# Surrogate-model predictions for materials that may not exist (not first-principles results)

an ML model of a learned potential run on amorphous Ge–As–Te–Se (27 at.% Ge, 23 at.% As, 12 at.% Te and 38 at.% Se) finished: mass density (ρ) = 4.54 g cm⁻³
an ML model of a dielectric-dependent hybrid + spin-orbit coupling run on β-Al1.25In0.5Ga0.25O3/β-Al1.25Ga0.75O3 interface, coherently strained to (001)-oriented β-Ga2O3 (remark: this method failed a lab check) finished: electron barrier from β-Al1.25In0.5Ga0.25O3 into β-Al1.25Ga0.75O3 = 0.63 eV
ML-r²SCAN run on Ti16N19 (space group #69) finished: electron-phonon resistivity at 300 K = 60 μΩ-cm
an ML model of a dielectric-dependent hybrid + spin-orbit coupling run on KTa0.5Sb0.5O3/LaGaO3 interface, coherently strained to (001)-oriented LaAlO3 (remark: this method failed a lab check) finished: electron barrier from KTa0.5Sb0.5O3 into LaGaO3 = 0.67 eV
ML-HSE06 run on Se22H30O6S2 (space group #216) finished: predicted band gap = 0.40 eV
ML-r2SCAN+rVV10 with HSE06 band edges run on Ag2ZnSnS4(001) (I-42m)/Al5C3N(0001) (P63/mmc) interface finished: hole barrier from Ag2ZnSnS4 into Al5C3N = -0.29 eV
ML-r2SCAN with HSE06 band edges run on Ca2In on top of Si(110) (remark: this method failed a lab check) finished: n-type SBH = 0.49 eV
ML-r2SCAN+rVV10 run on In(001) (I4/mmm)/RuSe2(100) (Pa-3) (remark: this method failed a lab check) finished: interface separation energy = 1.24 J m-2